Surrogate-model predictions

Within estimated r²SCAN+rVV10, the P4mm BaTiO3 (110)/F-43m BN (110) interface is found to have a work of separation per unit area of 1.5 J m-2.
the Fm-3m Ir (100)/Pm-3n Nb3Au (110) interface was studied in estimated r²SCAN+rVV10, where its work of separation per unit area equals 6.2 J m-2.
the Fm-3m Co2MnSn (111)/Pm-3m Ni3Ge (110) interface was studied in estimated r²SCAN+rVV10, where its work of separation per unit area equals 4.6 J m-2.
the Al (001)–rutile-type SiO2 (100) interface was studied in estimated r²SCAN+rVV10 (remark: this method failed a lab check: a work of adhesion's change between two substrates), where its interface separation energy equals 0.4 J m-2.
Pnma Ru2Si(001) on Fm-3m Rh(100) was studied in estimated r²SCAN+rVV10, where its work of separation per unit area equals 4.8 J m-2.
Within estimated r²SCAN+rVV10, the Im-3m Na (110)/P-3m1 PdTe2 (0001) interface is found to have a work of separation per unit area of 1.2 J m-2.
Within estimated r²SCAN+rVV10, the Pmmn Ag3Sn (100)/Fd-3m Fe3O4 (111) interface is found to have a work of separation per unit area of 2 J m-2.
Within estimated r²SCAN+rVV10, P63/mmc Cd(10-10) on Pm-3m ThTe(110) is found to have a work of separation per unit area of 1.3 J m-2.